Estimated by a model fitted to DFT

formula	symmetry	case	theory	remark	result
β-Ga2O3	C2/m	F substituting for O paired with interstitial Li	estimated HSE06	-	pair binding energy for a Fermi level at the conduction band's bottom -0.39 eV
rutile SnO2	-	complex of a single Sn vacancy and Hf substituting for Sn at nearest-neighbour separation	surrogate HSE06	-	fixed-charge binding energy (q = +2) 1.83 eV
wurtzite BeO	P63mc	Na_Be-O_i complex	estimated HSE06	-	binding energy associated with Na_Be(0) + O_i(0) → Na_Be–O_i(0) 1.84 eV
4H-SiC	-	C-site Au with an adjacent C vacancy, q = +1	ML-predicted HSE06	-	kinetic barrier to long-range diffusion 3.88 eV
HfO2	Pca21	Cu substituting for Hf with one Lu atom in place of a host Hf atom as its nearest neighbour	ML-estimated HSE06	-	pair binding energy (Cu_Hf(-1) + Lu_Hf(-1) → Cu_Hf–Lu_Hf(-2)) 0.22 eV
zinc-blende ZnS	-	yttrium replacing a zinc atom next to an extra, interstitial lithium atom	estimated HSE06	-	complex binding energy with E_F at mid-gap -0.23 eV
monoclinic ZrO2	-	one I atom in place of a host O atom adjacent to an interstitial Cl atom	ML-predicted HSE06	-	equilibrium binding energy at the host's own trapped hole's level -0.22 eV
orthorhombic Si2N2O	-	Fe in place of one Si atom paired with a C atom at an interstitial site	ML-HSE06	-	pair binding energy at total charge +1 2.11 eV
θ-Al2O3	-	substitutional Mo on the Al site in the first coordination shell of interstitial Fe	ML-estimated HSE06	-	charge-conserving binding energy for Mo_Al(+3) + Fe_i(+2) → Mo_Al–Fe_i(+5) -2.56 eV
alpha-quartz SiO2	P3221	single Al atom replacing Si immediately neighbouring the N interstitial	ML-predicted HSE06	-	binding energy when E_F lies at the conduction band's bottom -1.11 eV
periclase (MgO)	-	single Na atom replacing Mg adjacent to the C_Mg substitutional defect	ML-predicted HSE06	shallow levels aren't counted	depth of the -1/-2 level below the CBM 0.59 eV
silicon	-	Mn_i-N_i complex	ML-HSE06	shallow levels aren't counted	(+1/0) level measured from the valence band maximum 0.6 eV
TiO2	-	+1 state of the interstitial Sb atom, anatase	ML-estimated r2SCAN	-	diffusion barrier 1.05 eV
diamond	-	nearest-neighbor pair of oxygen in place of one carbon atom and nitrogen substituting for carbon	ML-predicted HSE06	-	binding energy of the pair in charge state +1 2.51 eV
wurtzite AlN	-	Te at a site normally held by N and a vacant Al site on neighbouring sites	ML-predicted HSE06	shallow levels aren't counted	transition level above valence band (+3/+2) 0.96 eV
crystalline InGaZnO4, with Ga and Zn ordered in rows	-	first-neighbour pair formed by substitutional Sn on the In site and the Re_Zn substitutional defect	ML-predicted HSE06	-	binding energy of the +5 complex -1.24 eV